Surrogate-model predictions

a PtSe$_2$(0001) (P$\bar{3}$m1)/Nb$_5$B$_6$(010) (Cmmm) stack was studied in ML-predicted r2SCAN+rVV10, where its work of separation equals 2.37 J/m².